Estimated by a model fitted to DFT

At the estimated r2SCAN+rVV10 level, Au (100)/Ra (110) shows a work of separation of 2.09 J/m². At the estimated r2SCAN+rVV10 level, TiH2 (112)/HfB2 (10-11) shows a work of separation of 3.41 J/m². At the estimated r2SCAN+rVV10 level, Ru4Si3 (001)/TaN (11-20) (P-6m2) shows a work of separation of 3.65 J/m². At the estimated r2SCAN+rVV10 level, SrNb4O6 (001)/TiB (001) shows a work of separation of 2.92 J/m². According to estimated r2SCAN+rVV10, CsICl2 (01-12)/Si (110) has a work of separation of 1.5 J/m². At the estimated r2SCAN+rVV10 level, TiSe2 (0001)/MgB2 (0001) shows a work of separation of 1.39 J/m². According to estimated r2SCAN+rVV10, V3Ge (100)/GaSe (0001) (P6_3/mmc) (remark: this method failed a lab check: work of separation) has a work of separation of 1.29 J/m². At the estimated r2SCAN+rVV10 level, Ru (10-11)/AuSn (0001) shows a work of separation of 3.21 J/m². According to estimated r2SCAN+rVV10, Ce (111) bonded to C-terminated WC (0001) (remark: this method has passed no lab check, and failed one on pairs that react) has a work of separation of 6.2 J/m². At the estimated r2SCAN+rVV10 level, Cd (0001) bonded to CaZrO3 (001) (remark: this method failed a lab check: a work of adhesion's change between two substrates) shows a work of separation of 0.56 J/m². At the estimated r2SCAN+rVV10 level, Na(110) on Ta2O5(110) (B-type pentoxide structure) (remark: this method failed a lab check: a work of adhesion's change between two substrates) shows a work of separation of 1.26 J/m². At the estimated r2SCAN+rVV10 level, ZnGeN2 (010)/CaMoO4 (001) shows a work of separation of 1.7 J/m². At the estimated r2SCAN+rVV10 level, CaGeN2 (110)/TlBiTe2 (0001) shows a work of separation of 0.38 J/m². At the estimated r2SCAN+rVV10 level, Ti2AlN (0001)/FeSn (20-21) shows a work of separation of 3.68 J/m². At the estimated r2SCAN+rVV10 level, Co2MnAl (111)/V2AlC (0001) shows a work of separation of 5.23 J/m². According to estimated r2SCAN+rVV10, Au (111) bonded to TaN-terminated Ta2N (11−21) (remark: this method has passed no lab check, and failed one on pairs that react) has a work of separation of 3.12 J/m². At the estimated r2SCAN+rVV10 level, Pm-3m ZrRu(100) on Fm-3m PaN(100) shows a work of separation of 3.91 J/m². At the estimated r2SCAN+rVV10 level, fcc Co (110)/RbPrSe2 (0001) (remark: this method failed a lab check: work of separation) shows a work of separation of 0.42 J/m². According to estimated r2SCAN+rVV10, Si (110)/RbErS2 (0001) has a work of separation of 0.27 J/m². At the estimated r2SCAN+rVV10 level, Ho2O2Se (01-11)/GeSb2Te4 (0001) shows a work of separation of 0.28 J/m². At the estimated r2SCAN+rVV10 level, Fm-3m Co2MnGa(100) on Pm-3m ZrIr3(100) shows a work of separation of 6.6 J/m². According to estimated r2SCAN+rVV10, ScSi (111)/α-W (110) has a work of separation of 4.18 J/m². According to estimated r2SCAN+rVV10, RhSi (110)/Mo3Si (100) has a work of separation of 4.1 J/m². At the estimated r2SCAN+rVV10 level, P4/mbm Hf3Ge2(110) on I41md NbAs(001) shows a work of separation of 4.48 J/m². According to estimated r2SCAN+rVV10, Re(0001) on BaWO4(101) (scheelite structure) (remark: this method failed a lab check: a work of adhesion's change between two substrates) has a work of separation of 0.6 J/m². At the estimated r2SCAN+rVV10 level, HfH2 (101)/TiO2 (112) (I4_1/amd) (remark: this method failed a lab check: work of separation) shows a work of separation of 1.55 J/m². According to estimated r2SCAN+rVV10, VFeSb (110)/KZnF3 (110) has a work of separation of 1.33 J/m². At the estimated r2SCAN+rVV10 level, KErS2 (10-14)/SrAgP (0001) shows a work of separation of 0.9 J/m². At the estimated r2SCAN+rVV10 level, Ti2AlN (0001)/Ta2GaC (0001) shows a work of separation of 5.81 J/m². According to estimated r2SCAN+rVV10, Cmcm VB(010) on P63/mmc MgMoN2(10-12) (remark: this method failed a lab check: work of separation) has a work of separation of 5.09 J/m². According to estimated r2SCAN+rVV10, I4/mcm V5Si3(101) on Pnma YFeO3(110) (remark: this method failed a lab check: work of separation) has a work of separation of 2.87 J/m². At the estimated r2SCAN+rVV10 level, Fm-3m LiF(100) on P-4m2 Si3Ge(110) [diamond structure (100)] shows a work of separation of 0.34 J/m².